Approximate values: calculated results with some random noise added.

For Ca on Zr's site next to Ge on Zr's site in monoclinic ZrO2 (P21/c), approximate DFT (r2SCAN) gives the charge-state transition level (-4/-2) referenced to the VBM as 3.37 eV.
Turning to C migration by the vacancy mechanism in Al2O3 (C2/m, θ-phase, on O's site, paired with a vacancy of O, charge -2) (remark: At the highest saddle the closed shell isn't the lowest electronic state), the approximate hybrid DFT (HSE06) maximum E_saddle among steps that move the dopant amounts to 3.15 eV.
Within approximate DFT (r2SCAN), the diffusion activation energy for Nb migration by the vacancy mechanism in Ag (Fm-3m, fcc, on Ag's site, paired with a vacancy of Ag) comes to 1.8 eV.
Modelling 1L PbI₂ on an Os (0001) electrode (remark: the sheet didn't stay whole; this method failed a lab check: a barrier's change between two contacts, against spectra) with approximate r2SCAN+rVV10 with HSE06 band edges, one finds that the n-SBH is 0.1 eV.
System: the Hᵢ-Al(Ge) complex in diamond-cubic Ge (Fd-3m); functional: approximate hybrid DFT (HSE06); Eb for n-type limit, EF = Ec (positive means attraction): about 0.5 eV.
The predicted charge-state transition level (-1/0) referenced to the VBM for the Ta(Hf)-Sc(Hf) complex in HfZrO₄ (Pc, an ordered alloy), using approximate PBE0, is 4.90 eV.
For the SrZrO₃–PbZrO₃ heterointerface grown on PbZrO₃(001), we find the approximate dielectric-dependent hybrid with spin–orbit coupling valence-band edge of the first layer above that of the second layer to be -1.3 eV.
The short answer is that the approximate DFT (r2SCAN) charge-state transition level (-5/-3) referenced to the VBM for the P(Si)-C(Si) complex in beta-Si₃N₄ (remark: C_Si–P_Si(-5) can rearrange into a lower defect; C_Si–P_Si(-5) has rearranged away from the named sites; the host may rearrange around C_Si–P_Si(-5); C_Si–P_Si(-5) may not be converged; some electrons of C_Si–P_Si(-5) may be the host's own) is 5.04 eV.
Estimated unrelaxed Wad for crystalline HfTiN2 on amorphous ZrO2 with 2 O/nm² between them (remark: a learned potential made the glass) (approximate DFT (r2SCAN)): about 4.35 J/m².
For a system consisting of Bi in Ni at 550 K, the approximate DFT (r2SCAN) Gibbs free energy of grain boundary segregation is -0.8 eV.
For the migration energy barrier Em parallel to the (0 0 1) plane for oxygen hopping between interstitial positions in SiC (P6₃mc, 4H, neutral charge state), the approximate hybrid DFT (HSE06) value is 3.28 eV.
The short answer is that the approximate HSE06 with spin–orbit coupling dopant segregation energy referenced to the bulk for substitutional C on Si site 3 (1 Ti and 4 Si neighbors) in layer 2 of the a-Ti₀.₆₂Si₀.₃₈/Si interface (sample 1) is about 0.53 eV.
The conduction-band edge of the second layer above that of the first layer obtained with approximate HSE06 with spin–orbit coupling for the Si₀.₁₈₇₅Ge₀.₇₅Sn₀.₀₆₂₅–Ge heterointerface grown on Ge(001) is 0.02 eV.
For the diffusion activation energy of molybdenum-vacancy-assisted migration of molybdenum-site tantalum in Mo (Im-3m, bcc), approximate DFT (r2SCAN) yields 4.90 eV.
Next is the P(Si)-Al(Si) complex in 3C-SiC (remark: Al_Si(0) may not be converged), where approximate hybrid DFT (HSE06) puts the Eb for neutral pair from neutral constituents (positive means attraction) at 2.50 eV.
For the conduction-band edge of the film above that of the substrate for the monoclinic ZrS₃ (001)/cubic Y₂O₃ (110) heterojunction, the approximate r2SCAN+rVV10 with HSE06 band edges value is about -4.54 eV.
Based on approximate hybrid DFT (HSE06), the energy difference ΔE when replacing N in the fourth GaN atomic layer, measured from the main interface site for S incorporated on the N sublattice at the AlN-on-GaN(0001) interface (2.85×10¹⁴ per cm²) is estimated at -0.06 eV.
